Properties predicted by machine learning for real and hypothetical materials (not simulated directly).

When InSb/In0.9375Al0.0625Sb on Zn0.1875Cd0.8125Te(001) is calculated with ML-HSE06+SOC (remark: this method failed a lab check), the hole barrier from the first layer into the second is 0.0 eV.
We ran ML-HSE06+SOC on the Si0.21875Ge0.78125/GaP0.5Sb0.5 interface, (001) orientation, at the in-plane lattice constant of Ge0.9Sn0.1 (remark: this method failed a lab check) and found that its hole barrier from the first layer into the second is 0.2 eV.
We ran ML-HSE06+SOC on the AlP/In0.5625Al0.4375As0.875Sb0.125 interface, (001) orientation, at the in-plane lattice constant of Al0.8125Ga0.1875Sb (remark: this method failed a lab check) and found that its hole barrier from the first layer into the second is -0.3 eV.
When the Si0.65625Ge0.28125Sn0.0625/In0.375Ga0.625P interface, (001) orientation, at the in-plane lattice constant of InP is calculated with ML-HSE06+SOC (remark: this method failed a lab check), the hole barrier from the first layer into the second is 0.4 eV.
When the ZnS0.875Te0.125/Hg0.1875Cd0.5Mg0.3125S interface, (001) orientation, at the in-plane lattice constant of InP is calculated with ML-HSE06+SOC (remark: this method failed a lab check), the hole barrier from the first layer into the second is 0.8 eV.
When the Al0.3125Ga0.6875P/Al0.8125Ga0.1875P interface, (001) orientation, at the in-plane lattice constant of GaAs0.8125P0.1875 is calculated with ML-HSE06+SOC (remark: this method failed a lab check), the hole barrier from the first layer into the second is 0.3 eV.
When In0.375Ga0.625As0.4375Sb0.5625/AlAs on GaSb(110) is calculated with ML-HSE06+SOC (remark: this method failed a lab check), the hole barrier from the first layer into the second is 0.7 eV.
When Al0.8125Ga0.1875As0.875Sb0.125/ZnSe on Sn(110) is calculated with ML-HSE06+SOC (remark: this method failed a lab check), the hole barrier from the first layer into the second is 0.7 eV.
When the GaAs0.75P0.25/Al0.6875Ga0.3125P interface, (110) orientation, at the in-plane lattice constant of AlP is calculated with ML-HSE06+SOC (remark: this method failed a lab check), the hole barrier from the first layer into the second is 1.0 eV.
We ran ML-HSE06+SOC on the In0.5625Ga0.4375P/Ge interface, (110) orientation, at the in-plane lattice constant of Ge (remark: this method failed a lab check) and found that its hole barrier from the first layer into the second is -1.0 eV.
When the AlN/Mg0.125Zn0.875O interface, (10−10) orientation, at the in-plane lattice constant of ZnO is calculated with ML-HSE06+SOC (remark: this method failed a lab check), the hole barrier from the first layer into the second is -0.4 eV.
When the Al0.875Ga0.125As0.3125Sb0.6875/AlAs0.6875P0.3125 interface, (001) orientation, at the in-plane lattice constant of GaAs0.375P0.625 is calculated with ML-HSE06+SOC (remark: this method failed a lab check), the hole barrier from the first layer into the second is 1.3 eV.
When the Si0.28125Ge0.71875/Ge interface, (001) orientation, at the in-plane lattice constant of GaAs is calculated with ML-HSE06+SOC (remark: this method failed a lab check), the hole barrier from the first layer into the second is -0.2 eV.
We ran ML-HSE06+SOC on the Zn0.9375Cd0.0625S0.6875Te0.3125/Al0.75Ga0.25As interface, (001) orientation, at the in-plane lattice constant of Al0.1875Ga0.8125As (remark: this method failed a lab check) and found that its hole barrier from the first layer into the second is -0.2 eV.
We ran ML-HSE06+SOC on the In0.75Ga0.25As0.75Sb0.25/In0.3125Ga0.6875As interface, (001) orientation, at the in-plane lattice constant of GaSb (remark: this method failed a lab check) and found that its hole barrier from the first layer into the second is 0.0 eV.
When the GaP/In0.0625Al0.4375Ga0.5As0.1875P0.8125 interface, (001) orientation, at the in-plane lattice constant of AlAs is calculated with ML-HSE06+SOC (remark: this method failed a lab check), the hole barrier from the first layer into the second is 0.2 eV.
When the In0.9375Ga0.0625P/In0.8125Ga0.1875As0.5P0.5 interface, (001) orientation, at the in-plane lattice constant of InP is calculated with ML-HSE06+SOC (remark: this method failed a lab check), the hole barrier from the first layer into the second is -0.2 eV.
When the In0.0625Al0.0625Ga0.875As0.9375Sb0.0625/In0.4375Al0.5625As0.1875P0.8125 interface, (001) orientation, at the in-plane lattice constant of GaAs is calculated with ML-HSE06+SOC (remark: this method failed a lab check), the hole barrier from the first layer into the second is 0.8 eV.
We ran ML-HSE06+SOC on the Si0.6875Ge0.21875Sn0.09375/Hg0.3125Zn0.6875S0.875Se0.125 interface, (110) orientation, at the in-plane lattice constant of GaAs (remark: this method failed a lab check) and found that its hole barrier from the first layer into the second is 1.2 eV.
We ran ML-HSE06+SOC on the InAs0.75Sb0.25/Al0.4375Ga0.5625Sb interface, (001) orientation, at the in-plane lattice constant of InP (remark: this method failed a lab check) and found that its hole barrier from the first layer into the second is -0.2 eV.
When ZnO/Al0.0625Ga0.9375N on ZnO(10−10) is calculated with ML-HSE06+SOC (remark: this method failed a lab check), the hole barrier from the first layer into the second is 0.0 eV.
When the Hg0.25Mg0.75S0.375Se0.3125Te0.3125/Al0.5625Ga0.4375As0.4375Sb0.5625 interface, (001) orientation, at the in-plane lattice constant of AlAs is calculated with ML-HSE06+SOC (remark: this method failed a lab check), the hole barrier from the first layer into the second is -1.1 eV.
When the Al0.4375Ga0.5625As0.4375Sb0.5625/In0.1875Al0.6875Ga0.125As0.5625Sb0.4375 interface, (001) orientation, at the in-plane lattice constant of InP is calculated with ML-HSE06+SOC (remark: this method failed a lab check), the hole barrier from the first layer into the second is 0.2 eV.
When the AlAs0.9375P0.0625/GaAs interface, (001) orientation, at the in-plane lattice constant of InAs0.0625P0.9375 is calculated with ML-HSE06+SOC (remark: this method failed a lab check), the hole barrier from the first layer into the second is -0.6 eV.